Surrogate-model predictions

- crystalline InGaZnO4, with Ga and Zn ordered in rows, tin in place of one indium atom next to a hydrogen interstitial: ML-estimated HSE06 binding energy (positive if they attract) (between neutral defects) -0.39 eV
- wurtzite ZnO in P63mc, Ta on Zn's site next to interstitial Zn: ML-predicted HSE06 complex binding energy for total charge +4 -1.67 eV
- C-type Y2O3, nearest-neighbour pair of substitutional B on the Y site and substitutional Hf on the Y site: surrogate HSE06 binding energy (positive if they attract) (between neutral defects) 0.62 eV
- w-AlN, vacancy left by a missing Al atom next to a single Fe atom replacing Al: ML-estimated HSE06 binding energy when E_F lies at the valence band's top -0.23 eV